bilayer Sr3Fe2O5Br2; ML-r2SCAN+rVV10 (remark: this method failed a lab check); W_sep: 0.317 J m⁻²
Nb₃Lu gate electrode on a-Al₂O₃, with 4.5 interfacial O atoms per nm²; ML-r2SCAN (remark: a learned potential made the glass); ideal work of separation with unrelaxed surfaces: 3.07 J m⁻²
MoS₂ monolayer with an a-Ga₂Ge₂O₇ overlayer; ML-r2SCAN with hybrid band edges (remark: a learned potential made the glass; this method failed a lab check); conduction band offset (Ga₂Ge₂O₇ minus MoS₂): 0.24 eV
In0.8125Al0.1875Sb/InP0.875Sb0.125 on In0.8125Ga0.1875Sb(001); ML-HSE06 + spin-orbit coupling (remark: this method failed a lab check); valence band lineup (In₀.₈₁₂₅Al₀.₁₈₇₅Sb measured from InP₀.₈₇₅Sb₀.₁₂₅): 0.21 eV
SnGe2O6 in C2; ML-HSE06; clamped-ion dielectric permittivity ε(∞): 2.76
NaSmSe₂ (sodium samarium selenide) in R-3m, Zr_Sm; ML-r2SCAN+rVV10 with HSE06 band edges (remark: further charges may be stable; 4f levels left out); ε(+/0) − Ev: 2.06 eV
orthorhombic Bi₂TeO₆ (010) covered by cubic Na (100); ML-r2SCAN+rVV10 (remark: this method failed a lab check); ideal work of separation: 2.09 J m⁻²
MgTaN2 in P4/mmm; ML-r2SCAN; rigidity modulus: 195 GPa
BaMnIn₂Se₅ (barium manganese indium selenide) in C2/c; ML-r2SCAN; B0: 33.6 GPa
CaSnF₆ (calcium tin fluoride) in P4₂/mcm; ML-r2SCAN+rVV10; formation enthalpy: -3.35 eV/atom
a-Ge₄₀As₁₂Se₄₈; ML-r2SCAN+D3 (remark: a learned potential made the glass); formation energy per atom (ΔEf): -0.10 eV/atom
amorphous Se82Bi18 oxide; ML-r2SCAN+rVV10 (remark: a learned potential made the glass); ρ: 4.99 g/cm3
amorphous 78Bi₂O₃-18B₂O₃-4Ga₂O₃ (mol%); ML-r2SCAN+rVV10 (remark: a learned potential made the glass); tensile modulus: 43.6 GPa
amorphous Ta78Sr15Hf7 oxide; ML-r2SCAN with HSE06's shift (remark: a learned potential made the glass; this method failed a lab check); estimated optical band gap (Tauc): 4.74 eV
cubic Au (100)/tetragonal AgInTe₂ (110), coincidence cell 2; ML-r2SCAN+rVV10 with HSE06 band edges (remark: this method failed a lab check); ΦBn: 0.19 eV
SbW gate electrode on a-ZrO₂; ML-r2SCAN (remark: a learned potential made the glass; this method failed a lab check); gate electrode EWF: 4.50 eV
SrMg₄Ge₂ (strontium magnesium germanide) in P4₂/mnm, (001) face; ML-r2SCAN; r2SCAN-calculated hydrogen adsorption energy ΔE_H: -0.51 eV
Sr(N₃)₂·2H₂O in P2₁/c; ML-r2SCAN+rVV10; electron effective mass m*: 4.7 m_e
C₈H₂O₄F₄·2H₂O in P2₁/c; ML-r2SCAN+rVV10; rigidity modulus: 8.7 GPa
Y₁₈Al₂Ga₄P₃ (yttrium aluminum gallium phosphide) in P-3; ML-r2SCAN; estimated electronic band gap: 0.00 eV
Dy3CuGeSe7 in P63, Zr on Dy's site; ML-r2SCAN with HSE06 band edges (remark: further charges may be stable; 4f levels left out); ε(+/0) − Ev: 1.62 eV
ScRu₄B₄ (scandium ruthenium boride) in I4₁/acd; ML-r2SCAN; plasma energy: 2.10 eV
WNiAs (tungsten nickel arsenide) in Pnma; ML-r2SCAN; rigidity modulus: 62 GPa
intermetallic Ca₄AuGa₁₂ in Im-3m; ML-r2SCAN; B0: 61 GPa
molybdite-structured MoO₃ (100) with a Pt (001) overlayer; ML-r2SCAN+rVV10 (remark: this method failed a lab check); ideal work of separation: 0.69 J m⁻²
K2NaInSb2 in Cmce, (001) surface, from the bulk band edges; ML-HSE06; ionization energy: 3.39 eV
ScSn₄Ta₃O₁₃ (scandium tin tantalum oxide) in P1; ML-HSE06; estimated electronic band gap: 2.42 eV
Ca3(PO4)2 in R-3m, interstitial O; ML-DD-RSH-CAM (remark: further charges may be stable); ε(+/0) − Ev: 2.56 eV
CrHKN₂ in P2₁2₁2₁; ML-r2SCAN+rVV10 (remark: without LO-TO splitting); highest Γ-point phonon frequency: 2382 cm⁻¹
Na2HgSnS4 in I-4, (101) surface; ML-r2SCAN+rVV10; surface energy γ: 0.41 J m⁻²
α-In₂Se₃ monolayer (tetrahedral In down) contacted by Hf (0001); ML-r2SCAN+rVV10 with HSE06 band edges (remark: this method failed a lab check); ΦBn: 0.55 eV
SiO₂/HfO₂ (amorphous, oxide dipole layer with Ho/Ta = 75/25); ML-r2SCAN (remark: a learned potential made the glass; this method failed a lab check; the HfO2 is largely crystalline); change in threshold voltage: -0.235 V